Estimates, from a fitted model

Columns: ML-estimated IP [eV]; ML-estimated volume per atom [Å³ per atom]; ML-estimated high-frequency dielectric constant
Al$_{0.9}$In$_{0.1}$P is 6.27 21.0 7.5
K$_{2}$GeBr$_{6}$ is 7.25 31.3 3.45